1. monoclinic Ba₄AsN (C2/c): ML-r2SCAN+rVV10 estimated E_gap 0.00 eV
2. tetragonal ZrSc₂Si₂ (I4/mmm): ML-r²SCAN estimated E_gap 0.00 eV
3. orthorhombic PbSr₃S₅ (Pcca): ML-r2SCAN+rVV10 estimated E_gap 0.91 eV
4. YTaW2C4 (P63mc): ML-GGA-PBEsol estimated E_gap 0.00 eV
5. monoclinic Na₃Ca₂NpS₆ (C2/m): ML-r²SCAN estimated E_gap 0.82 eV
6. monoclinic C₁₃H₁₆N₂O₂ (Cc): ML-r2SCAN+rVV10 estimated E_gap 3.37 eV
7. KYVCl6 (P-31c): ML-r2SCAN+U+rVV10 estimated E_gap 3.21 eV
8. tetragonal Tl₂SnSb (P4mm): ML-r²SCAN estimated E_gap 0.00 eV
9. ScCo3CuAg4Au3Se12 (R3m): ML-r2SCAN+rVV10 estimated E_gap 0.00 eV
10. hexagonal YMg₅In₄Ag₂Sn₆ (P6₃/mmc): ML-r²SCAN estimated E_gap 0.00 eV
11. SmV11Sn6Ir6 (P1): ML-r²SCAN (remark: 4f levels left out) estimated E_gap 0.00 eV
12. monoclinic Nb₂Te (C2/m): ML-r2SCAN+rVV10 estimated E_gap 0.00 eV
13. cubic Sc₃Co₄Ni₄ (I4̄3m): ML-r²SCAN estimated E_gap 0.00 eV
14. triclinic C₁₄H₁₆N₂O₂P₄ (P1̄): ML-r2SCAN+rVV10 estimated E_gap 3.21 eV
15. tetragonal InFe₃Ni₂Rh₂ (P4̄m2): ML-r²SCAN estimated E_gap 0.00 eV
16. rhombohedral PbSn₂As₂ (R3̄m): ML-vdW-DF3-opt2 estimated E_gap 0.00 eV